Estimates, from a fitted model

For each compound: ML-estimated lattice constant a [Å]; ML-estimated bulk modulus B [GPa]; ML-estimated melting point [K]
hexagonal V0.4Tb1.6SC (space group P6_3/mmc, No. 194) | 4.119, 114, 2200
hexagonal Ge0.95N0.05Sn (space group P6/mmm, No. 191) | 6.68, 58, 690
tetragonal Lu0.68Dy0.32VO4 (space group I4_1/amd, No. 141) | 7.16, 138, 2000
tetragonal Eu3Cu2 (space group P4/mbm, No. 127) | 8.35, 25.1, 810
tetragonal CrFePO (space group P4/nmm, No. 129) | 3.515, 142, 1700
tetragonal Cr2ZnTiO6 (space group P4mm, No. 99) | 4.582, 187, 1900
tetragonal RuIn2.97Zn0.03 (space group P4_2/mnm, No. 136) | 7.15, 82, 1200
Y2Al3Rh (space group P63/mmc) | 7.54, 99, 1700
tetragonal NdMn1.72Co0.28Si2 (space group I4/mmm, No. 139) | 4.017, 107, 1700
cubic MgCu (space group Pm-3m, No. 221) | 3.190, 69, 1000
cubic Cr3Si0.9Ge0.1 (space group Pm-3n, No. 223) | 4.799, 172, 2000
cubic Zn3MgV8O16 (space group Fd-3m, No. 227) | 8.09, 175, 2100
trigonal PrAu0.06Cu0.94ZnAs2 (space group P-3m1, No. 164) | 4.167, 72, 1400
Hf5NSn3 (space group P63/mcm) | 8.08, 141, 2200
cubic In2P15S15 (space group Pm-3m, No. 221) | 8.48, 19.0, 770
hexagonal GdFe0.29Co4.71 (space group P6/mmm, No. 191) | 5.546, 137, 1600
KMgB3H12 (space group R3) | 7.48, 17.6, 580
hexagonal GaNiSb3S7 (space group P6_3, No. 173) | 8.10, 35.6, 920
hexagonal Nd3MnP5 (space group P6_3/mcm, No. 193) | 8.33, 89, 1700
hexagonal Ba6Lu2Ti4O17 (space group P6_3/mmc, No. 194) | 5.961, 117, 2100
trigonal Ba5Nb2V2O15 (space group P-3m1, No. 164) | 6.40, 76, 1700
Mn2.7Fe0.3Sn (space group P63/mmc) | 5.872, 81, 1300
hexagonal BaZnTeO3F2 (space group P6_3/m, No. 176) | 5.718, 55, 1200
LaSnAu2 (space group Fm-3m) | 6.95, 86, 1400